Estimates, from a fitted model

For each compound: ML-estimated thermal conductivity k [W/(m K)]; ML-estimated formation enthalpy [eV/atom]; ML-estimated temperature of fusion [kelvin]; ML-estimated Young's modulus [GPa]; ML-estimated modulus of compression [gigapascals]
As2Cr is 6.4 -0.22 1324 200 121
IBiSeCl2 is 0.46 -0.60 583 23 18.5
NdYO3 is 2.5 -3.8 2451 180 149
VAgN2 is 6.7 -0.34 1435 140 140
Ca4LaBi3Se10 is 0.66 -1.4 1373 61 47.8
NbCu3Se0.29S3.71 is 3.2 -0.70 1393 64 44.1
CeBi6W4BrO22 is 1.2 -2.0 1305 100 72
Sc0.3Ga0.7N is 13 -1.1 2061 210 170
RbLaW2O6 is 6.9 -2.5 1846 200 164
WMo2O9 is 4.0 -2.0 1163 110 57
MoSeO4 is 2.5 -1.4 813 57 39.4
ErZnF4 (space group I4_1/a) is 2.3 -3.5 1073 76 81
Na12Tl3Mn2S10Ag is 0.9 -1.1 1002 38 31.8
PFeAs (space group F-43m) is 13 -0.39 1328 310 139
RbAg5Te3 is 0.19 -0.34 1039 30 34.6
TiFeAl is 14 -0.40 1573 200 135
Cs3Bi2I6Br3 is 0.20 -1.1 869 17 12.3
Sc0.38Al0.62N is 11 -1.8 2308 240 164
FeAs3 (space group Im-3) is 6.2 -0.20 1190 210 117
CoPSe3 is 5.2 -0.31 1003 51 34.4
Na4Ta3PO12 is 1.5 -2.8 1530 120 111
TbPdSb is 2.2 -1.2 1759 110 95
Cu0.7125Li0.0375Ag0.2InTe2 is 1.6 -0.34 996 46 39.9
Zn0.9Mg0.1Te is 4.9 -0.64 1403 57 49.2
TbTi3F15 is 1.7 -3.7 772 61 35.8
Sn4Hf3Pd3 is 5.4 -0.70 1571 140 125
Fe8RhS8 is 2.6 -0.56 1366 110 86
Ba5Pt2O10.8Se0.2 is 1.6 -2.1 1735 90 91
Nb2PdS6 is 13 -0.9 1448 63 51
Sr3La2HfCu2O10 is 2.5 -2.9 2062 170 118
CoMgB is 28 -0.26 1368 190 126
Er0.6Dy1.4O3 is 6.0 -3.9 2571 180 147